Properties predicted by machine learning for known or invented materials

Formula	Symmetry	Case	Method	Remark	Result
OsB2(210) (ruthenium diboride type)–Pt(001) interface	-	-	ML-r2SCAN+rVV10	this method failed a lab check	interface separation energy 4.08 J/m2
amorphous SiO2/HfO2 stack with an oxide layer whose cations are 75% uranium and 25% silver	-	-	ML-r²SCAN	a learned potential made the glass; this method failed a lab check; the HfO2 is largely crystalline	threshold voltage shift -0.366 V
amorphous Sc2O3-Al2O3-MgO (molar ratio 34.7:26.6:38.7)	-	-	an ML model of a learned potential	-	ρ 3.40 g/cm^3
ML HfS2/Mg(0001) interface	-	-	ML-r2SCAN+rVV10	-	rigid work of separation 0.72 J/m2
(311) AlGaAg6Sn3Se12 surface	C2/c, monoclinic	-	ML-r2SCAN+rVV10	-	VBM depth below vacuum 5.62 eV
AlPSeS3	P1, triclinic	-	ML-r²SCAN	without LO-TO splitting	maximum zone-center phonon frequency (no LO-TO splitting) 551 cm-1
gallium platinum sulfide (Ga7Pt2S2)	C2/m, monoclinic	-	ML-HSE06	-	estimated band gap 0.00 eV
interface between VP4 and Ge(001)	-	-	ML-r²SCAN	-	specific interface energy γi 1.04 J/m2
sodium calcium oxide (Na10Ca4O9)	P4_2/nmc, tetragonal	-	ML-r²SCAN	-	optical dielectric constant calculated with r2SCAN 2.86
GdYS2(SH)2	Pm, monoclinic	-	ML-r²SCAN	-	effective mass of a hole (m*h) 0.81 m_0
molybdenum silicide (Mo2Si)	I4/mcm, tetragonal	(112) face	ML-RPBE	-	electron work function 4.00 eV
(011) Ni2As2O7 surface	P2_1/c, monoclinic	-	ML-r2SCAN+U	-	surface energy per unit area 0.78 J/m2
AlP(111)A (F-43m) deposited on SrBi2Ta2O9(100) (Cmc2_1)	-	-	ML-r2SCAN+rVV10 with HSE06 band edges	-	barrier height for holes going from the film to the substrate 1.81 eV
amorphous SiO2-Al2O3-TiO2-La2O3 (molar ratio 68.2:14.1:14.1:3.5)	-	-	an ML model of a learned potential	-	ρ 2.66 g/cm^3
MgTiO3(0001) (ilmenite type)–NiAl(110) interface	-	-	ML-r2SCAN+rVV10	this method failed a lab check	interface separation energy 0.93 J/m2
CoAl2	P-62m	(0001) surface	ML-GGA-PBEsol	-	electron work function 4.12 eV
monolayer ZrS3 on Au(110)	-	-	ML-r2SCAN+rVV10	-	rigid work of separation 0.71 J/m2
antifluorite Mg2C	-	interstitial H (H(i))	an ML model of the study of a defect (r2SCAN, against HSE06's band edges)	further charges may be stable	E_form (mid-gap Fermi level, growth conditions favoring the defect) 0.70 eV
GeO2(110) (P4_2/mnm) on top of RbCl(100) (Fm-3m)	-	-	ML-r2SCAN+rVV10	this method failed a lab check	work of separation per unit area 0.38 J/m2
a-La0.68Si0.32OxNy (N/(N+O) = 0.05)	-	-	ML-r²SCAN	a learned potential made the glass	form. energy -3.37 eV per atom
O6In7	R-3m	(20-25) surface	ML-r²SCAN	-	surface energy per unit area 0.55 J/m2
a-Se49Ta51	-	-	ML-r²SCAN	a learned potential made the glass	static dielectric constant 16.8
Ra2CoNbO6	I4/mmm	(001) surface	ML-r2SCAN+U	-	VBM depth below vacuum 3.81 eV
KSn2SbF8	R3m	-	ML-r2SCAN+U+rVV10	-	effective mass of a hole (m*h) 4.0 m_0